Compound; Space group; Case; Theory; Remark; Result
(100)-oriented HoTl3 surface; Pm-3m; -; ML-r²SCAN; -; work function 3.78 eV
(211)-oriented AgAsLiRbS4 surface; I-42m; -; an ML model of the study of adsorption in HSE06 (starting from r²SCAN's structures); -; E_ads(H) from HSE06 0.26 eV
C34H31NO2; P1; -; ML-r²SCAN+rVV10; -; predicted bandgap energy 2.94 eV
(010)-oriented Bi2NiY surface; Cmcm; -; ML-r²SCAN; -; work function 4.12 eV
β-Ga2O3/β-AlIn0.25Ga0.75O3 on β-Al0.25In0.25Ga1.5O3(001); -; -; an ML model of a dielectric-dependent hybrid with spin–orbit coupling; this method failed a lab check; valence-band offset (β-Ga2O3 minus β-AlIn0.25Ga0.75O3) 0.16 eV
ZrAl3(001)/HfSiO4(110); -; -; ML-r²SCAN+rVV10; this method failed a lab check; work of separation 1.17 J/m2
(010)-oriented I6In3KNa2 surface; C2/m; -; ML-r²SCAN+rVV10; -; ionization potential 5.11 eV
BrCeH; R-3m; -; ML-r²SCAN+rVV10; -; bulk modulus K 30.1 GPa
(0001)-oriented Ba3InO9Ru2 surface; P63/mmc; from the bulk band edges; ML-r²SCAN; -; ionization potential 4.46 eV
ordered Sc0.125Ga0.875N; Cm; Yb_Sc defect; ML-r²SCAN with HSE06 band edges; further charges may be stable; (+/0) level relative to the valence band maximum 0.29 eV
CuPt2Rh; Cmmm; -; ML-r²SCAN; -; intraband plasma frequency 7.19 eV
amorphous Te52Zr48 oxide; -; -; ML-r²SCAN+rVV10; a learned potential made the glass; ρ 5.29 g/cc